Surrogate-model predictions for materials that may not exist (not calculations):

crystal  space group  theory  phonon zero-point energy EZP [meV atom⁻¹]
Y3ScO6  Ia-3  ML-r²SCAN  61.5